# Surrogate-model predictions for known or invented materials

We ran ML-r²SCANh on orthorhombic calcium nickel oxide (CaNiO2) in Pmmn and found that its ε∞ is 4.26.
We ran ML-r²SCAN with HSE06 band edges on a Dy dopant on a Cd site (DyCd) in tetragonal Cd1 P4 Si2 Zn1 in I-4 (in the growth that favours it most) (remark: further charges may be stable) and found that its E_form (EF at midgap) is 1.81 eV.
When Ca5Si3 on CdSe(10-10) is calculated with ML-r2SCAN, the specific interface energy γi is -1.78 J/m2.
We ran ML-r²SCAN+rVV10 on a-Zr20.1Hf17.8O34.8N27.3 (remark: a learned potential made the glass) and found that its ΔE_form is -2.77 eV per atom.
When monoclinic Al1 Ga1 H4 N2 O2 in P2 is calculated with ML-r²SCAN+rVV10, the ΔHf is -1.23 eV per atom.
When orthorhombic sodium nitride (Na2N2) in Immm is calculated with ML-r2SCAN, the bulk modulus is 36.6 GPa.
When the K/N-terminated diamond (100) metal-semiconductor junction is calculated with ML-r²SCAN with HSE06 band edges (remark: this method failed a lab check), the electron barrier height is 3.04 eV.
When Pd(111) on YOF(0001) (rhombohedral oxyfluoride structure) is calculated with ML-r²SCAN+rVV10 with HSE06 band edges, the electron barrier height is 3.85 eV.
We ran ML-r²SCAN+rVV10 with HSE06 band edges on Pnma BaCl2(001) on F-43m GaAs(110) and found that its valence band offset of the film with respect to the substrate is -3.03 eV.
We ran an ML model of the study of adsorption in HSE06+D4 (starting from r²SCAN's structures) on the (230) surface plane of orthorhombic Cs2 S4 Si1 Sr1 in Pmn21 and found that its oxygen adsorption energy E_ads at the HSE06-D4 level is 1.47 eV.
We ran ML-r²SCAN+rVV10 on aluminum-tin-gallium amorphous alloy (78 at.% Al, 18 at.% Sn and 4 at.% Ga) (remark: a learned potential made the glass) and found that its Young's modulus (Y) is 71 GPa.
We ran an ML model of a dielectric-dependent hybrid with spin–orbit coupling on the YScO3/PbTiO3 heterojunction (substrate: SrTiO3(001)) (remark: this method failed a lab check) and found that its conduction band offset of the second layer with respect to the first layer is -3.29 eV.
We ran ML-HSE06 on amorphous Al43Si30Sc27 oxide (remark: a learned potential made the glass) and found that its estimated energy gap including band tails is 5.52 eV.
We ran an ML model of the study of a defect (r²SCAN+rVV10, against HSE06's band edges) on a S vacancy defect (VS) in monoclinic silver tantalum sulfide (Ag7TaS6) in Cm (remark: further charges may be stable) and found that its defect formation energy at mid-gap under the most favorable growth conditions is 1.38 eV.
We ran ML-r²SCAN with HSE06 band edges on the OsO2/InAlAs2 (001) metal-semiconductor junction (remark: this method failed a lab check) and found that its electron barrier height is 0.79 eV.
When orthorhombic SnCl2 (tin(II) chloride) in P212121 is calculated with ML-r²SCAN and r²SCAN+rVV10, the εs is 24.2.